Rough figures, taken from calculations and perturbed at random

formula & case & functional & association energy for Fermi level at the conduction band minimum (energy cost of separating the pair) [eV] \\
\hline
baddeleyite-type HfO$_2$ & tin–hydrogen defect pair ($\mathrm{Sn_{Hf}}$–$\mathrm{H_{i}}$) & approximate HSE06 hybrid DFT & 0.28 \\